Neural-network predictions for known or invented materials (not calculations)

K3Gd(C2O4)3·3H2O [P-1] was studied in ML-r2SCAN+rVV10 shifted to the HSE06 gap, where its predicted absorption onset energy minus bandgap equals 0.129 eV. CaZrSiO5 [C2/c] was studied in ML-r2SCAN shifted to the HSE06 gap, where its predicted absorption onset energy minus bandgap equals 0.235 eV. Within ML-r2SCAN+rVV10 shifted to the HSE06 gap, Li2MgBi3Se3Cl7 [P42/mnm] is found to have a predicted absorption onset energy minus bandgap of 0.402 eV. Within ML-r2SCAN shifted to the HSE06 gap, HfNaCs2OF5 [I4mm] is found to have a predicted absorption onset energy minus bandgap of 0.158 eV. C14H18Cu [P-1] was studied in ML-r2SCAN+rVV10 shifted to the HSE06 gap, where its predicted absorption onset energy minus bandgap equals 0.128 eV. CaZnTi2O6 [P312] was studied in ML-r2SCAN shifted to the HSE06 gap, where its predicted absorption onset energy minus bandgap equals 0.105 eV. Within ML-r2SCAN+U shifted to the HSE06 gap, Cs2NaMnF6 [I4/mmm] is found to have a predicted absorption onset energy minus bandgap of 1.124 eV. Within ML-r2SCAN+rVV10 shifted to the HSE06 gap, Si2Bi6CO15 [Cm] is found to have a predicted absorption onset energy minus bandgap of 0.258 eV. Ni2Mg3Li2P4O16 [P21/c] was studied in ML-r2SCAN shifted to the HSE06 gap, where its predicted absorption onset energy minus bandgap equals 0.114 eV. Within ML-r2SCAN+rVV10 shifted to the HSE06 gap, Sn15H10BrN3O5 [P-1] is found to have a predicted absorption onset energy minus bandgap of 0.193 eV. Within ML-r2SCAN+U+rVV10 shifted to the HSE06 gap, RuZrBr6 [C2/m] is found to have a predicted absorption onset energy minus bandgap of 0.147 eV. Within ML-r2SCAN shifted to the HSE06 gap, SbF3 [Cmc21] is found to have a predicted absorption onset energy minus bandgap of 0.162 eV. Within ML-r2SCAN shifted to the HSE06 gap, CrCa3N4 [Pmn21] is found to have a predicted absorption onset energy minus bandgap of 0.141 eV. Within ML-r2SCAN+rVV10 shifted to the HSE06 gap, NOF [Pna21] is found to have a predicted absorption onset energy minus bandgap of 0.053 eV. Sr2AlInS4 [P2/m] was studied in ML-r2SCAN+rVV10 shifted to the HSE06 gap, where its predicted absorption onset energy minus bandgap equals 0.844 eV. Mo3In2Al4O18 [I-42m] was studied in ML-r2SCAN shifted to the HSE06 gap + spin-orbit coupling, where its predicted absorption onset energy minus bandgap equals 0.195 eV.